Crystal & Space group & Theory & Birefringence Δn at 589 nm \\
\hline
Cs3MoF8 & I-42m & ML-r²SCAN+U shifted to the HSE06 gap & 0.0129 \\